Output of a DFT surrogate for materials that may not exist.

ML-hybrid DFT (HSE06) gives lithium scandium rhodium antimonide (LiScRhSb) (space group F-43m, cubic) an estimated E_gap of 1.26 eV. ML-DFT (r2SCAN) predicts that Fr2Zr(AsO4)2 (space group P-3m1, trigonal) has an E_form of -2.18 eV atom⁻¹. ML-r2SCAN+U predicts that VMoO3 (space group R-3) has a compression modulus of 209 GPa. ML-DFT (r2SCAN) predicts that Zr7Zn10In10Pd3 (space group I4/mcm) has an E_form of -0.39 eV atom⁻¹. ML-r2SCAN+rVV10 predicts that orthorhombic Rb2Se3(110) covered by tetragonal MnAl(201) (remark: this method failed a lab check) has an ideal work of separation of 1.33 J/m². ML-r2SCAN with HSE06's shift gives amorphous Si0.48Ge0.21Zn0.16Ti0.15O1.84 (remark: a learned potential made the glass; this method failed a lab check) an estimated optical band gap Eg from the Tauc plot of 4.78 eV. ML-DFT (r2SCAN) predicts that tungsten iridium boride (W15IrB16) (space group C2, monoclinic) (remark: without LO-TO splitting) has a highest Γ-point phonon frequency of 758 1/cm. ML-HSEsol gives Ba2PBr (space group R-3m, rhombohedral) an estimated E_gap of 1.84 eV. ML-HSE06+SOC gives an InAs0.625P0.375/In0.125Ga0.875As0.125Sb0.875 heterostructure, strained to InP (001) (remark: this method failed a lab check) a conduction band offset (second layer relative to the first layer) of 0.67 eV. ML-DFT (r2SCAN) predicts that Cd2AlO2N (space group Cmc21, orthorhombic) (temperature: 300) has a direction-averaged phonon thermal conductivity of the isotopically pure crystal at 300 K from the Boltzmann transport equation with r2SCAN of 9.2 W/(m K). ML-DFT (r2SCAN) gives yttrium ruthenium tantalum germanide (Y2RuTa4Ge2) (space group I4/mmm, tetragonal) a bare plasma frequency ωpl of 3.45 eV. ML-r2SCAN+rVV10 with HSE06 band edges gives a C49 ZrSi2(010) contact on orthorhombic perovskite NaMgF3(001) (remark: this method failed a lab check) an n-type Schottky barrier height of 2.05 eV.